Within ML-r2SCAN shifted to the HSE06 gap, orthorhombic Y3O2F5 (space group Pnma) is found to have a refractive-index anisotropy at 589 nm of 0.03.
Within ML-r2SCAN+rVV10 shifted to the HSE06 gap, FeVF2 (space group P21/c) is found to have a refractive-index anisotropy at 589 nm of 0.7.